Estimates from a network trained on simulations for possibly hypothetical materials:

When Ni-Ir-N-Si glass (30 at.% Ir, 13 at.% N and 4 at.% Si, balance Ni) is calculated with ML-DFT-r2SCAN (remark: a learned potential made the glass), the density is 13.02 g/cm3.
We ran ML-r²SCAN+rVV10 on Se-Ge-Te glass (28 at.% Ge and 19 at.% Te, balance Se) (remark: a learned potential made the glass) and found that its density is 4.47 g/cm3.
When Se-Ge-As glass (32 at.% Ge and 19 at.% As, balance Se) is calculated with ML-r²SCAN+rVV10 (remark: a learned potential made the glass), the density is 4.52 g/cm3.
When amorphous Sb36Ge5Te52Se7 is calculated with ML-r²SCAN+rVV10 (remark: a learned potential made the glass), the density is 5.74 g/cm3.
When amorphous Ti59Sc24Co17 oxide is calculated with ML-r²SCAN+rVV10 (remark: a learned potential made the glass), the density is 4.14 g/cm3.
When amorphous La88Hf7Zr5 oxynitride with 20% N is calculated with ML-r²SCAN+rVV10 (remark: a learned potential made the glass), the density is 6.33 g/cm3.
When indium hafnium oxide glass (Hf/(In+Hf) = 0.32) is calculated with ML-r²SCAN+rVV10 (remark: a learned potential made the glass), the density is 7.73 g/cm3.
When glassy Al-Co (46 at.% Co, balance Al) is calculated with ML-DFT-r2SCAN (remark: a learned potential made the glass), the density is 5.43 g/cm3.
We ran ML-DFT-r2SCAN on Fe-B-Se-C glass (34 at.% B, 12 at.% Se and 6 at.% C, balance Fe) (remark: a learned potential made the glass) and found that its density is 6.27 g/cm3.
When Se-Ge-S glass (25 at.% Ge and 8 at.% S, balance Se) is calculated with ML-r²SCAN+rVV10 (remark: a learned potential made the glass), the density is 3.96 g/cm3.
We ran ML-r²SCAN+rVV10 on amorphous Ga44Sb4S52 (remark: a learned potential made the glass) and found that its density is 3.85 g/cm3.
We ran ML-DFT-r2SCAN on glassy Co-Zr-B (12 at.% Zr and 12 at.% B, balance Co) (remark: a learned potential made the glass) and found that its density is 8.21 g/cm3.
When amorphous In56Mg24Sn13Si7 oxide is calculated with ML-r²SCAN+rVV10 (remark: a learned potential made the glass), the density is 5.87 g/cm3.
We ran ML-DFT-r2SCAN on glassy Co-Zr (12 at.% Zr, balance Co) (remark: a learned potential made the glass) and found that its density is 8.55 g/cm3.
We ran ML-r²SCAN+rVV10 on amorphous Ge45Te9S31Se15 (remark: a learned potential made the glass) and found that its density is 4.14 g/cm3.
We ran ML-DFT-r2SCAN on Y-N glass (49 at.% N, balance Y) (remark: a learned potential made the glass) and found that its density is 5.20 g/cm3.